ML estimates for possibly hypothetical materials (not first-principles results).

According to ML-r2SCAN with HSE06's shift, amorphous SiO₂-doped SrO (12 mol% SiO₂) (remark: a learned potential made the glass; this method failed a lab check) has an estimated Tauc band gap of 4.03 eV.

According to ML-r2SCAN+U and HSE06, HfO₈P₂V (space group C2, No. 5) has an ε(0) of 8.3.

At the ML-r2SCAN+rVV10 level, monolayer ZrS2 on Pd(111) shows a work per unit area to rigidly separate the interface of 1.60 J m⁻².

According to ML-r²SCAN, a-SnO₂-Al₂O₃-In₂O₃ (molar ratio 65.8:18.8:15.4) (remark: a learned potential made the glass) has an ε(0) of 13.5.

At the ML-r2SCAN+rVV10 with HSE06 band edges level, a film of TaN(100) [Fm-3m] on ZnRh₂O₄(100) [Fd-3m] (remark: this method failed a lab check) shows an n-SBH of 1.63 eV.

According to ML-r²SCAN, Ag₂AlBiTe₄ (space group I-4, No. 82) has a shear modulus of 9.8 GPa.

At the ML-r2SCAN+U level, Al₄Fe₄Mg₃MnO₁₆ (space group P2, No. 3) shows a heat of formation of -2.63 eV/atom.

According to ML-r2SCAN with HSE06's shift, amorphous Si30Te51S19 (remark: a learned potential made the glass; this method failed a lab check) has an estimated Tauc band gap of 1.25 eV.

At the ML model of the study of adsorption in HSE06 (starting from r2SCAN+rVV10's structures) level, the (001) facet of N₂TaTi (space group P4/mmm, No. 123) shows an adsorption energy E_ads of S at the HSE06 level of -1.61 eV.

At the ML-r2SCAN+rVV10 level, P6222 CrSi2(10-10) on R-3c LaAlO3(11-20) (remark: this method failed a lab check) shows a W_sep of 1.85 J m⁻².

According to ML-r²SCAN, YZn₅ (space group P6₃/mmc, No. 194) has a heat of formation of -0.33 eV/atom.

At the ML-r2SCAN with HSE06's shift level, a-Te₃₅As₂₅Ge₂₂Ga₁₈ (remark: a learned potential made the glass; this method failed a lab check) shows an estimated Tauc band gap of 0.65 eV.

At the ML-r2SCANh level, AlGa₇N₁₁Tl₃ (space group Pmmn, No. 59) shows an ε(0) of 14.4.

According to ML-PBEsol, the (211) facet of Ge₃NbTa₄ (space group I4/mcm, No. 140) has a work function Φ of 4.26 eV.

At the ML-r²SCAN level, the (10-1) surface of Re2O7 (space group P21/c) shows a specific surface energy of 0.09 J m⁻².

At the ML-r²SCAN level, the (01-18) facet of aluminum orthoborate (space group R-3c, No. 167) (from the bulk band edges) shows an IP of 8.39 eV.

At the ML-r2SCAN+rVV10 level, a-Al₀.₄₄Si₀.₄Y₀.₁₆O₀.₇₃N₀.₆₅ (remark: a learned potential made the glass) shows a formation energy relative to the pure elements of -2.29 eV/atom.

According to ML-HSE06, Be₃Cd₂Ce₅Cs₅Se₂₀ (space group P1, No. 1) has an estimated band gap E_g of 1.01 eV.

According to ML-r2SCAN+U+rVV10, Br₃InV (space group P6₃/mmc, No. 194) (for T = 300 K) has an isotopically pure lattice thermal conductivity of 0.99 W m-1 K-1.

At the ML-r2SCAN+rVV10 level, a-La₂O₃-Sc₂O₃-TiO₂ (molar ratio 26.7:26:47.3) (remark: a learned potential made the glass) shows a modulus of elasticity in tension of 105 GPa.

According to ML-r2SCAN and HSE06, CuK₂O₈SrV₂ (space group P-1, No. 2) has a high-frequency dielectric constant of 3.24.

At the ML-HSE06 level, BiHf₃P₆S₂₄Sb₃ (space group Pm, No. 6) shows an estimated band gap E_g of 2.41 eV.

At the ML-HSE06 level, BiFeLi₂O₄ (space group I4/mcm, No. 140) shows a heat of formation of -1.58 eV/atom.

At the ML-HSE06 level, the (10-1) facet of GaLa₂S₆Sc (space group P2₁/c, No. 14) (from the bulk band edges) shows an IP of 6.37 eV.

According to ML-r²SCAN, the (100) facet of GaLiP₄Si₂ (space group I-42m, No. 121) has an IP of 5.13 eV.

At the ML-r2SCAN+rVV10 level, BaTe₂(112) [I4/mcm] grown on BaTiO₃(010) [Amm2] (remark: this method failed a lab check) shows a W_sep of 0.98 J m⁻².

At the ML-r²SCAN level, HfReInC (space group P63mc) shows a K_0 of 182 GPa.

According to ML-r²SCAN, Sn as a dilute alloying solute in niobium has an enthalpy of dissolution of the solute from its elemental form of -0.80 eV.

At the ML-HSE06 level, Ba₃SSe₂ (space group P-3m1, No. 164) shows a high-frequency dielectric constant of 4.56.

According to ML-r2SCAN with HSE06 band edges, a F interstitial in nickel fluoride (space group P4₂/mnm, No. 136) (remark: further charges may be stable) has a transition level ε(+/0) measured from the VBM of 0.45 eV.

According to ML-r2SCAN+rVV10 with HSE06 band edges, a film of LaMg₃(100) [Fm-3m] on InSe(0001) [P-6m2] (remark: this method failed a lab check) has an n-SBH of 0.64 eV.

According to ML-r²SCAN, Ga₃O₁₂Rh₂Y₃ (space group P2₁/m, No. 11) has an average linear thermal expansion coefficient at 300 K of 6.1 ppm/K.